ML estimates for known or invented materials (not simulated directly):

When a film of a-Al₀.₆Zr₀.₄O₁.₇ on Si is calculated with ML-r2SCAN with hybrid band edges (remark: a learned potential made the glass; this method failed a lab check), the electron barrier is 1.43 eV.
We ran ML-r2SCAN on Sc₈O₇ [P2/c, monoclinic] and found that its predicted band gap is 0.00 eV.
When the neutral point defect V_Al in Al₃IrSc₁₀ [P6₃/mmc, hexagonal] (aluminum-rich environment) is calculated with ML-r2SCAN, the formation energy is 2.50 eV.
When Te on I's site in AgAlI4 [P-42c] is calculated with an ML model of the study of a defect (r2SCAN+rVV10, against HSE06's band edges) (remark: further charges may be stable), the defect's formation energy in mid-gap, under the growth that favours it is 0.91 eV.
We ran ML-r2SCAN+rVV10 with HSE06 band edges on P-4m2 AlInAs₂(001) [zincblende (100)] on top of Fm-3m CaS(100), fit 2 and found that its valence offset (film less substrate) is 1.61 eV.
We ran ML-r2SCAN+rVV10 on ML arsenene on a Ti(0001) electrode and found that its unrelaxed work of separation is 4.20 J/m².
We ran ML-r2SCAN on the (0001) surface of TlInSe2 [R-3m] and found that its ionization energy is 4.14 eV.
We ran ML-HSE06 on ordered Sr₀.₅Ca₀.₅LaNO [P2₁, monoclinic] and found that its predicted band gap is 2.08 eV.
When Mn₅Li₂Na₂O₁₂ [C2/c, monoclinic] is calculated with ML-r2SCAN, the predicted band gap is 1.92 eV.
We ran ML-r2SCAN+rVV10 with HSE06 band edges on a K substitutional on Rb in Rb₃Sb [P6₃/mmc] (remark: further charges may be stable) and found that its transition level above valence band (+1/0) is 0.14 eV.
When CrAlCaO₄ [P-1, triclinic] is calculated with ML-r2SCAN, the predicted band gap is 3.05 eV.
When a Fe/β-Ga₂O₃(100) Schottky junction is calculated with ML-r2SCAN with HSE06 band edges (remark: this method failed a lab check), the electron barrier is 0.34 eV.
We ran ML-r2SCAN on Cu with Fe in solid solution (700 K) and found that its free energy of segregation to grain boundaries is -0.14 eV.
We ran ML-r2SCAN with HSE06 band edges on VNi2 on CdTe(110) (remark: this method failed a lab check) and found that its electron barrier is -0.06 eV.
When AuTiAc₄LiO₁₀ [C2/c, monoclinic] is calculated with ML-r2SCAN, the mean linear thermal expansion at 300 K is 11.8 ppm/K.
We ran ML-r2SCAN on Sr₂AsO₃N (011) [Pnma, orthorhombic] and found that its surface energy is 0.87 J/m2.
We ran ML-r2SCAN with hybrid band edges on a film of a-Zr₀.₆Si₀.₄O₂ on InGaP₂ (remark: a learned potential made the glass; this method failed a lab check) and found that its electron barrier is 2.17 eV.
When amorphous Ga73Zr14Y13 oxynitride with 59% N is calculated with ML-r2SCAN+rVV10 (remark: a learned potential made the glass), the formation energy is -1.53 eV/atom.
We ran ML-r2SCAN+rVV10 on Ga₂Te₃ (112) [I-42d, tetragonal] and found that its surface energy is 0.47 J/m2.
We ran ML-HSE06 on TaHo₃O₇ [P1, triclinic] (remark: 4f levels left out) and found that its predicted band gap is 5.27 eV.
We ran ML-r2SCAN+rVV10 with HSE06 band edges on P6₃/mmc InGaO₃(0001) on top of I4/mmm CaO₂(001) and found that its valence offset (film less substrate) is -1.41 eV.
We ran ML-r2SCAN on GaInBa [P4/nmm, tetragonal] and found that its predicted band gap is 0.00 eV.
When Pm-3m NiAl(110) on F-43m SiC(110) is calculated with ML-r2SCAN+rVV10 with HSE06 band edges (remark: this method failed a lab check), the electron barrier is 0.56 eV.
When Fe₅W (103) [I4/mcm, tetragonal] is calculated with ML-RPBE, the adsorption energy of N by RPBE is -1.42 eV.